# Approximate values from a learned model for real and hypothetical materials

YScO3 (yttrium scandate) [R-3, No. 148] by ML-r2SCAN (remark: without LO-TO splitting) => maximum zone-center phonon frequency (no LO-TO splitting) 625 1/cm
Mg4Mn9NbV3Fe [C2, No. 5] by ML-r2SCAN => estimated band gap 0.0 eV
Mo2Co2AlBi [I-42d, No. 122], Co-site vacancy (VCo), optimal growth conditions for forming the defect by ML-r2SCAN with HSE06 band edges (remark: further charges may be stable) => defect formation energy E^f for a mid-gap Fermi level 1.7 eV
Ca2SnMoO6 [P2_1/c, No. 14] by ML-r2SCAN => effective mass (holes) 7 m₀
GeB2S4 [Cccm, No. 66] by ML-HSE06 => estimated band gap 2.4 eV
RbPt2S3 [R-3m, No. 166] by ML-HSE06 => high-frequency relative permittivity 6.5
Mg2HfSe4 [P4_122, No. 91] by ML-r2SCAN => optical dielectric constant calculated with r2SCAN 6.4
BP (100) [F-43m]/ThSiO4 (110) [I4_1/amd] by ML-r2SCAN+rVV10 (remark: this method failed a lab check) => interfacial work of separation 1.2 J/m^2
BaPtAlF7 [C2/c, No. 15] by ML-HSE06 => high-frequency relative permittivity 2.4
Lu3Au3Bi4(110) surface [I-43d, No. 220], from the bulk band edges by ML-HSE06 => ionization potential (IP) 4.8 eV
WNbO4 [Cmmm, No. 65] by ML-PBEsol => estimated band gap 0.0 eV
Mg24Zn7MnTe32(100) surface [P-43m, No. 215] by ML-r2SCAN+rVV10 => ionization potential (IP) 5.7 eV
CaGa2O4 (calcium gallate) [Pnma, No. 62] by ML-r2SCAN => estimated band gap 4.1 eV
amorphous Si0.56Ta0.26Sr0.18O1.95 by ML-HSE06 (remark: a learned potential made the glass) => estimated energy gap including band tails 5.1 eV
amorphous In0.77Hf0.09Sn0.07Ba0.07O1.545 by ML-r2SCAN+rVV10 (remark: a learned potential made the glass) => mass per unit volume 7.0 g/cm³
La2Zr2O7 (110) [Fd-3m] with a SiTe2 (0001) [P-3m1] overlayer by ML-r2SCAN+rVV10 with HSE06 band edges (remark: this method failed a lab check) => Schottky barrier Φ_n 3.8 eV
V3MoP3 [R-3c, No. 167] by ML-PBEsol => compression modulus 210 GPa
SeF4 (selenium tetrafluoride) [Fdd2, No. 43] by ML-r2SCAN => static k value 5.5
Ag (silver), P as a dilute alloying solute by ML-r2SCAN => solution enthalpy referenced to the pure solute element 0.8 eV
Mn2Rh4Sn2Si [I4/mmm, No. 139], neutral Si-site vacancy (VSi), Si-rich conditions by ML-r2SCAN => ΔE_f 2.5 eV
Zn4Se3S(01-18) surface [R-3m, No. 166] by ML-r2SCAN+rVV10 => ionization potential (IP) 5.7 eV
amorphous Ge28Te9Se63 by ML-r2SCAN with HSE06's shift (remark: a learned potential made the glass; this method failed a lab check) => estimated E_g (Tauc) 1.5 eV
ZrS3 (zirconium trisulfide) [P2_1/m, No. 11], As on the S site (AsS) by ML-HSE06 (remark: further charges may be stable) => (0/+) thermodynamic transition level above the valence band edge 1.1 eV
Sr2Zr11CdAl2Bi2 [P2/m, No. 10] by ML-r2SCAN => heat of formation -0.3 eV/atom
Ta3Pt5 [P4/mmm, No. 123] by ML-r2SCAN => heat of formation -0.7 eV/atom
KV2O4(SeO3) [Pnma, No. 62] by ML-r2SCAN+U => G 23 GPa
CuPd (110)–CeO2 (111) interface by ML-r2SCAN+rVV10 with HSE06 band edges => Schottky barrier Φ_n 0.9 eV
Ag2U3S8 [C2/m, No. 12] by ML-r2SCAN+rVV10 => estimated band gap 0.0 eV
HgSe (mercury selenide) [F-43m, No. 216], Dy on the Hg site (DyHg) by ML-r2SCAN+rVV10 with HSE06 band edges (remark: further charges may be stable; 4f levels left out) => (0/+) thermodynamic transition level above the valence band edge 0.1 eV
ML HfS2/Tl (0001) interface by ML-r2SCAN+rVV10 with HSE06 band edges (remark: this method failed a lab check) => Schottky barrier Φ_n 0.2 eV
Ba3Sr3Si2N8 [P2_12_12_1, No. 19] by ML-r2SCAN => estimated band gap 1.6 eV
amorphous Ga7Sb30Se63 by an ML model of a learned potential => density (d) 5.1 g/cm³